ML estimates for materials that may not exist:

Calculations on triclinic AuO6Sc3 (P-1) with ML-r2SCAN+rVV10, averaged at 300 K yield an avg. mh* of 2.05 m0.
Calculations on hexagonal Li3Sb (P6_3/mmc) (temp. 300 K) with ML-r2SCAN yield a monoisotopic lattice thermal conductivity of 2.87 W m-1 K-1.
Calculations on fluorine at the tellurium position in tetragonal In2Se5Sr4Te2 (P4/mbm) with ML-HSE06 (remark: further charges may be stable) yield a (+/0) CTL above the VBM of 1.23 eV.
Calculations on a neutral missing silver atom in rhombohedral Ag8Au6Sn (R-3) (under silver-rich conditions) with ML-r2SCAN yield a formation enthalpy of 0.49 eV.
Calculations on Al4ZnSi2GeO13 (P-1) with ML-r2SCAN yield a r2SCAN high-frequency relative permittivity of 2.92.
With ML-r2SCAN+rVV10, we obtain for orthorhombic F27GeK2Pd8 (Cmme) a shear modulus G of 18.3 GPa.
Calculations on phosphorene monolayer in contact with RuAl(110) with ML-r2SCAN+rVV10 with HSE06 band edges (remark: this method failed a lab check) yield an Ec − EF at the interface of 0.43 eV.
Calculations on Fe3Al on amorphous HfSiO4 with 7 O/nm² between them with ML-r2SCAN (remark: a learned potential made the glass; this method failed a lab check) yield an effective work function of the metal on the dielectric of 4.68 eV.
With ML-r2SCAN, we obtain for a neutral In vacancy in NdRhIn5 (P4/mmm) (In-rich) a formation enthalpy of 1.23 eV.
With ML-r2SCAN, we obtain for La in Pd at 900 K a GB segregation free energy of -0.88 eV.
With ML-r2SCAN with HSE06's shift, we obtain for glassy Ga2O3–Y2O3–Al2O3 (71 mol% Ga2O3, 21 mol% Y2O3, 8 mol% Al2O3) (remark: a learned potential made the glass; this method failed a lab check) a predicted Tauc gap of 3.94 eV.
With ML-HSE06 with spin–orbit coupling, we obtain for the Al0.25Ga0.75As0.0625Sb0.9375/In0.1875Al0.4375Ga0.375Sb heterojunction, strained to InP (001) (remark: this method failed a lab check) a conduction band discontinuity ΔEc (positive if higher in In0.1875Al0.4375Ga0.375Sb) of -0.07 eV.